# Values estimated by a neural network (not calculations)

ML-r²SCAN+U and HSE06 run on InIr(BO3)2 [R3] finished: static dielectric constant = 8.4
ML-r²SCAN and r²SCAN+rVV10 run on GeSeS [P21/c] finished: static dielectric constant = 7.6
ML-r²SCAN run on HfIn2CaO6 [R3, rhombohedral] finished: static dielectric constant = 13.5
ML-r²SCAN and r²SCAN+rVV10 run on Cs2Cu3Cl8·H2O [Cm, monoclinic] finished: static dielectric constant = 7.0
ML-r²SCAN run on GaPtNb [F-43m, cubic] finished: static dielectric constant = 29.2
ML-r²SCAN run on WAl2O6 [I4_1/acd, tetragonal] finished: static dielectric constant = 18.7
ML-r²SCAN and r²SCAN+rVV10 run on Tl3VO4 [I-43m] finished: static dielectric constant = 20.9
ML-r²SCAN and r²SCAN+rVV10 run on YAc3S6 [R32, rhombohedral] finished: static dielectric constant = 13.0
ML-r²SCAN+U and HSE06 run on TaSnAsO6 [P42nm] finished: static dielectric constant = 37.2
ML-r²SCAN run on Ba6ScGaMn6O18 [R-3, rhombohedral] finished: static dielectric constant = 17.7
ML-r²SCAN and HSE06 run on TlTaO4 [P21/c] finished: static dielectric constant = 51.3
ML-r²SCAN+rVV10 run on ordered Cd0.5Zn0.5S [Cmmm, orthorhombic] finished: static dielectric constant = 8.8
ML-r²SCAN run on Ac3TlO6 [C222_1, orthorhombic] finished: static dielectric constant = 18.2
ML-r²SCAN and r²SCAN+rVV10 run on UPdNaSe3 [C2, monoclinic] finished: static dielectric constant = 19.2
ML-PBEsol+U run on VNO4 [P41] finished: static dielectric constant = 8.8
ML-r²SCANh run on TcTi7Zn8N16 [P1, triclinic] finished: static dielectric constant = 16.0
ML-r²SCAN run on Sn2PbO4 [Cm, monoclinic] finished: static dielectric constant = 22.4
ML-r²SCAN+rVV10 run on Sr2GeSe4 [P2_1/m, monoclinic] finished: static dielectric constant = 14.9
ML-r²SCAN and r²SCAN+rVV10 run on Sn2RbBrCl4 [I4/mcm, tetragonal] finished: static dielectric constant = 28.8
ML-r²SCAN and r²SCAN+rVV10 run on Sc2CuKS4 [Cmcm, orthorhombic] finished: static dielectric constant = 16.9
ML-r²SCAN and HSE06 run on GaSc2O5 [Pnma, orthorhombic] finished: static dielectric constant = 18.4
ML-r²SCAN and r²SCAN+rVV10 run on CeLiKS3 [Pccn, orthorhombic] finished: static dielectric constant = 13.3
ML-r²SCAN and r²SCAN+rVV10 run on RbSiSnGeP3 [Pmn2_1, orthorhombic] finished: static dielectric constant = 10.0
ML-r²SCANh run on Rb2Mo3O10 (rubidium trimolybdate) [C2/c, monoclinic] finished: static dielectric constant = 7.5
ML-r²SCAN and r²SCAN+rVV10 run on In4CdP4S [Pnnm, orthorhombic] finished: static dielectric constant = 12.3
ML-r²SCAN+U and HSE06 run on MoNbO2F6 [C2, monoclinic] finished: static dielectric constant = 11.5
ML-r²SCAN run on ScAsO4 (scandium arsenate) [C2/c, monoclinic] finished: static dielectric constant = 14.3
ML-r²SCAN and r²SCAN+rVV10 run on BiZnSrBaAs [P2_1, monoclinic] finished: static dielectric constant = 19.1
ML-r²SCAN run on PaGdO4 [I4_1/amd, tetragonal] finished: static dielectric constant = 24.7
ML-r²SCAN and r²SCAN+rVV10 run on SnCN4H4 [P-1, triclinic] finished: static dielectric constant = 6.19
ML-r²SCANh run on SnSc4O8 [C2/m, monoclinic] finished: static dielectric constant = 13.6
ML-r²SCAN0 run on AlBO3 (aluminum orthoborate) [P31c, trigonal] finished: static dielectric constant = 6.9